Estimated by a model fitted to DFT

At the estimated r2SCAN+rVV10 level, a LuIr2 (111) [Fd-3m]/titanium digermanide (010) [Fddd] junction shows a work per unit area to separate the interface into two free surfaces of 3.87 J m-2.
According to estimated r2SCAN+rVV10, a Nb4AlC3 (0001) [P63/mmc]/TlErS2 (0001) [R-3m] junction (remark: this method failed a lab check: work of separation) has a work per unit area to separate the interface into two free surfaces of 1.13 J m-2.
According to estimated r2SCAN+rVV10, a TaIr3 (111) [Pm-3m]/MgCu2 (111) [Fd-3m] junction has a work per unit area to separate the interface into two free surfaces of 4.25 J m-2.
According to estimated r2SCAN+rVV10, an YGe3 (010) [Cmcm]/strontium molybdate (101) [I41/a] junction (remark: this method failed a lab check: work of separation) has a work per unit area to separate the interface into two free surfaces of 1.01 J m-2.
At the estimated r2SCAN+rVV10 level, an YCo5 (10-10) [P6/mmm]/sodium (110) [Im-3m] junction shows a work per unit area to separate the interface into two free surfaces of 1.74 J m-2.
At the estimated r2SCAN+rVV10 level, P63/mmc Sr(10-10) on R-3m RbHoSe2(10-14) (remark: this method failed a lab check: work of separation) shows a work per unit area to separate the interface into two free surfaces of 0.85 J m-2.
According to estimated r2SCAN+rVV10, a MgPd (100) [Pm-3m]/YGa2 (10-11) [P6/mmm] junction has a work per unit area to separate the interface into two free surfaces of 2.89 J m-2.
At the estimated r2SCAN+rVV10 level, a Cu3Al (100) [Pmmn]/iridium (100) [Fm-3m] junction shows a work per unit area to separate the interface into two free surfaces of 4.88 J m-2.